Surrogate-model predictions for real and hypothetical materials:

ML-r2SCAN+rVV10 shifted to the HSE06 gap gives monoclinic S8H13I2NO (P21, #4) a ν_d of 10.1.
ML-r2SCAN+rVV10 shifted to the HSE06 gap gives K4HI3 (Cmmm) a ν_d of 24.8.
ML-r2SCAN+U+rVV10 shifted to the HSE06 gap gives monoclinic InFe4OF11 (C2/c, #15) a ν_d of 14.1.
ML-r2SCAN shifted to the HSE06 gap predicts that triclinic lanthanum tungsten oxide La2WO6 (P-1, #2) has a ν_d of 29.7.